Estimated by a model fitted to DFT

R-3m Ti8C5(01-12) on Pnma YF3(010) by surrogate r²SCAN+rVV10 (remark: this method failed a lab check: work of separation) → separation work 0.68 J/m^2